Estimates, from a fitted model

ML-estimated band gap [eV]:
Cr0.15Bi1.85O3 = 2.62
SnS0.7Se0.3 = 1.02
Ca2 Gd2 O15 Se3 = 4.90
Sr3Sn0.1Ge0.9Sb2Se8 = 1.08
Bi2PtI2O11 = 2.02
NaIn3S4.7O0.3 = 2.39
GeP2 = 1.47
As3 Cr1 Fe2 O12 = 2.31
cadmium silver iodide Cd0.59Ag0.41I = 2.68
gallium rhodium copper sulfide GaRh3CuS7 = 0.88
LiGa(SiSe3)2 = 2.88
Yb0.99Gd0.01NbO4 = 4.89
cesium copper chloride Cs0.2Cu0.8Cl = 3.73
COBr = 4.17
cesium dysprosium mercury selenide CsDyHgSe3 = 2.46
silver gallium scandium sulfide Ag3Ga0.5Sc0.5S3 (R-3) = 1.55
Cu2.09Zn1.06Ge0.95Se2.8S1.2 (I-4) = 1.61
Sc0.99Y0.01PO4 = 7.05
gadolinium bismuth sulfide Gd8Bi2S15 = 1.65
B2 Ba1 S6 = 3.24
NaB3Zr0.12P1.88S10 = 3.07
vanadium cesium telluride VCs2Te3 = 1.08
CCl3.6Br0.4 = 4.92
B1.02In1.96Ga1.02As4 = 0.89